Surrogate-model predictions

Pd13Te3(111) (Fd-3m) covered by Ta2GaC(0001) (P63/mmc) | ML-predicted r²SCAN+rVV10 | work of separation W_sep: 4.35 J m⁻²
TiCoSb(110) (F-43m) covered by HfRu(110) (Pm-3m) | ML-predicted r²SCAN+rVV10 (remark: this method failed a lab check: work of separation) | work of separation W_sep: 3.63 J m⁻²
HfO2(10-1) (P21/c) covered by Li(100) (Im-3m) | ML-predicted r²SCAN+rVV10 (remark: this method failed a lab check: work of separation) | work of separation W_sep: 1.55 J m⁻²
La2O2S(01-11) (P-3m1) covered by ZrIr3(100) (Pm-3m) | ML-predicted r²SCAN+rVV10 (remark: this method failed a lab check: work of separation) | work of separation W_sep: 1.77 J m⁻²
HoTe(100) (Fm-3m) covered by TiB(101) (Pnma) | ML-predicted r²SCAN+rVV10 | work of separation W_sep: 2.17 J m⁻²
Si(100) (Fd-3m) covered by Zr5Si3(10-10) (P63/mcm) | ML-predicted r²SCAN+rVV10 (remark: this method failed a lab check: work of separation) | work of separation W_sep: 3.38 J m⁻²
ZrSi2(021) (Cmcm) covered by Pd3S(001) (Cmcm) | ML-predicted r²SCAN+rVV10 | work of separation W_sep: 2.96 J m⁻²
GaSb(111)A (F-43m) covered by V2AlC(0001) (P63/mmc) | ML-predicted r²SCAN+rVV10 (remark: this method failed a lab check: work of separation) | work of separation W_sep: 2.97 J m⁻²
AcH2(111) (Fm-3m) covered by Co(111) (Fm-3m) | ML-predicted r²SCAN+rVV10 | work of separation W_sep: 2.3 J m⁻²
PbSe(110) (Fm-3m) covered by RbNdO2(10-14) (R-3m) | ML-predicted r²SCAN+rVV10 | work of separation W_sep: 0.58 J m⁻²
Co2FeSi(111) (Fm-3m) covered by NiSb(10-11) (P63/mmc) | ML-predicted r²SCAN+rVV10 | work of separation W_sep: 3.32 J m⁻²
Fm-3m Pt(100) on Pbcn Mo2C(101) | ML-predicted r²SCAN+rVV10 | work of separation W_sep: 4.76 J m⁻²